According to ML-r2SCAN, Cs6Na5FeSnBi6 (space group Pm) has a maximum magnetic moment on an individual atom of 3.34 Bohr magnetons.